Properties predicted by machine learning (not first-principles results):

Crystal	Space group	Theory	ε″(633 nm)
AgPd3	I4/mmm, no. 139	ML-r2SCAN meta-GGA	18.0